amorphous Al36Zn33C31 oxide by ML-r2SCAN+rVV10 (remark: a learned potential made the glass) → formation energy -2.4 eV/atom
Bi<sub>3</sub>AsTe<sub>6</sub> (R3m) by ML-DFT-r2SCAN → κ<sub>L</sub> (avg., isotopically pure, 300 K, r2SCAN-BTE) 0.9 W/mK
VMgBiO<sub>5</sub> (P2<sub>1</sub>/c), Nd-for-Bi substitution (Nd<sub>Bi</sub>), growth conditions giving the lowest defect formation energy by ML-r2SCAN with HSE06 band edges (remark: further charges may be stable) → defect formation enthalpy with the Fermi energy at midgap 0.6 eV
SrPtBi (Pnma) by ML-r2SCAN+rVV10 → formation energy -0.9 eV/atom
Sn<sub>3</sub>Ca<sub>9</sub>O<sub>2</sub> (P-3m1) by ML-DFT-r2SCAN → ion-clamped dielectric constant 14
Fm-3m gold(111) contact on Fm-3m nickel oxide (100) by ML-r2SCAN+rVV10 with HSE06 band edges (remark: this method failed a lab check) → n-type Schottky barrier 3.0 eV
AlAsP (81.25% P)/SiSn (6.25% Sn) interface, (110) orientation, at the in-plane lattice constant of GaAs by ML-HSE06 + spin-orbit coupling (remark: this method failed a lab check) → CBO (second layer − the first layer) -0.1 eV
GaCuSi<sub>2</sub>N<sub>4</sub> (I-4), neutral missing N atom (V<sub>N</sub>), μ_N at the N-rich limit by ML-DFT-r2SCAN → formation energy 4.3 eV
AlGe<sub>3</sub>N<sub>5</sub> (P6<sub>3</sub>/m) by ML-DFT-r2SCAN → ion-clamped dielectric constant 4.7
VRuTe<sub>3</sub>(301) (P2<sub>1</sub>/m) by ML-r2SCAN+rVV10 → surface energy per unit area 0.3 J/m²
Sr<sub>9</sub>Nb<sub>3</sub>SiAg<sub>3</sub>O<sub>20</sub> (P2<sub>1</sub>2<sub>1</sub>2) by ML-DFT-HSE06 → predicted energy band gap 3.2 eV
AuP<sub>2</sub> (P2<sub>1</sub>/c), 300 K by ML-DFT-r2SCAN → κ<sub>lat</sub> without phonon-isotope scattering 2.7 W/mK
a-SiBON (33.3 at.% Si, 10.5 at.% B, 3.4 at.% O and 52.8 at.% N) by ML-r2SCAN with HSE06's shift (remark: a learned potential made the glass; this method failed a lab check) → predicted optical band gap E<sub>g</sub> from the Tauc plot 4.4 eV
cadmium sulfide (0001)–RhBi<sub>2</sub> interface by ML-r2SCAN with HSE06 band edges (remark: this method failed a lab check) → n-type Schottky barrier 0.2 eV
Mg<sub>2</sub>K<sub>3</sub>SbO<sub>6</sub> (I-4) by ML-DFT-r2SCAN → effective mass of holes 7 mₑ
KAs(CO3)2 (C2/c) by ML-DFT-r2SCAN (remark: without LO-TO splitting) → ω<sub>max</sub>(Γ) 1582 cm^-1
layered boron nitride-structured boron nitride (0001) covered by antimony(0001) by ML-r2SCAN+rVV10 (remark: this method failed a lab check) → ideal work of separation (W<sub>sep</sub>) 0.3 J/m²
GaFeGe<sub>2</sub>(10-14) (R-3m) by ML-DFT-r2SCAN → work function 4.4 eV
AuGe<sub>2</sub>BO<sub>6</sub> (C2) by ML-DFT-r2SCAN (remark: without LO-TO splitting) → ω<sub>max</sub>(Γ) 1115 cm^-1
amorphous boron silicon tantalum oxide (Si/(B+Si+Ta) = 0.42, Ta/(B+Si+Ta) = 0.02) by ML-DFT-r2SCAN (remark: a learned potential made the glass) → total dielectric constant (electronic + ionic) 3.7
Co<sub>3</sub>Ag<sub>2</sub>Pa (P6/mmm) by ML-DFT-r2SCAN → electron-phonon resistivity at 300 K 35 μΩ-cm
ZnAg<sub>2</sub>GeS<sub>4</sub> (Pmn2<sub>1</sub>), F-for-S substitution (F<sub>S</sub>) by ML-DFT-HSE06 (remark: further charges may be stable) → (-/0) defect level above the top of the valence band 1.3 eV
AgNaGe (P-6m2) by ML-DFT-r2SCAN → G-modulus 19 GPa
Pt<sub>4</sub>LaSb<sub>12</sub> (Im-3), Sb–Pt exchange defect, charge: 0 by ML-DFT-r2SCAN → formation energy of a close antisite pair 2.4 eV
NbPdP2 (P63/mmc) by ML-PBEsol + spin-orbit coupling → electron-phonon resistivity at 300 K 43 μΩ-cm
MgLi<sub>2</sub>Si<sub>4</sub>Te<sub>2</sub>S<sub>2</sub> (P-3m1) by ML-r2SCAN+rVV10 → bulk modulus K 49 GPa
I4/mmm diplatinum silicide (100) contact on Fm-3m manganese selenide (100) by ML-r2SCAN+rVV10 with HSE06 band edges (remark: this method failed a lab check) → n-type Schottky barrier 1.5 eV
amorphous Hf0.9Ga0.1O1.95 on Ge by ML-r2SCAN with hybrid band edges (remark: a learned potential made the glass; this method failed a lab check) → conduction band discontinuity (insulator relative to the semiconductor) 2.6 eV
Mn<sub>3</sub>SrNaK<sub>2</sub>F<sub>11</sub> (P-1) by ML-DFT-HSE06 → predicted energy band gap 4.6 eV
Ga<sub>2</sub>Co<sub>5</sub> (C2/m) by ML-DFT-r2SCAN → ħω_p 5.6 eV
bilayer MnSc2Se4 by ML-r2SCAN+rVV10 (remark: this method failed a lab check) → interfacial work of separation 0.31 J/m²
Li dissolved in Ti at 900 K by ML-DFT-r2SCAN → Gibbs energy of GB segregation -0.2 eV